Learned estimates of DFT results for real and hypothetical materials:

crystal	theory	remark	formation energy per atom (E_form) [eV/atom]
amorphous Hf–Zr–Mg–O–N (20 at.% Hf, 13.1 at.% Zr, 7.8 at.% Mg, 29.6 at.% O and 29.6 at.% N)	ML-r²SCAN+rVV10	a learned potential made the glass	-2.56
amorphous Y–Al–Sc–O (21.2 at.% Y, 12.8 at.% Al, 6 at.% Sc and 60 at.% O)	ML-r²SCAN+rVV10	a learned potential made the glass	-3.65
amorphous InGeSb (atomic ratio In:Ge:Sb = 65:5:30)	ML-r²SCAN+rVV10	a learned potential made the glass	0.03
amorphous NiTiBS (atomic ratio Ni:Ti:B:S = 52:26:12:10)	ML-r2SCAN meta-GGA	a learned potential made the glass	-0.47